Task: estimate the ML-DFT-r2SCAN result for RuPt2Ba4C5 (C2/m).
Answer: energy gain of the FM state over the most stable alternative spin configuration -2 meV per magnetic atom